A fitted model's guesses for real and hypothetical materials (not simulated directly)

ML-DFT-r2SCAN run on Y2GeSe (space group #164) finished: resistivity ρ at 300 K = 46 μΩ·cm
ML-DFT-r2SCAN run on KAg3Al5 (space group #63) finished: resistivity ρ at 300 K = 28 μΩ·cm
ML-PBEsol+SOC run on CePdSi3 (space group #107) finished: resistivity ρ at 300 K = 34 μΩ·cm
ML-DFT-r2SCAN run on Hf2TaTe6 (space group P4/mmm) finished: resistivity ρ at 300 K = 88 μΩ·cm
ML-PBEsol+SOC run on WC (space group I41/amd) finished: resistivity ρ at 300 K = 15 μΩ·cm
ML-DFT-r2SCAN run on Ta3MnFe6W2 (space group R3m) finished: resistivity ρ at 300 K = 79 μΩ·cm
ML-DFT-PBEsol run on Mn3O2 (space group #166) finished: resistivity ρ at 300 K = 57 μΩ·cm
ML-DFT-r2SCAN run on AlZnGa2 (space group I4/mmm) finished: resistivity ρ at 300 K = 7 μΩ·cm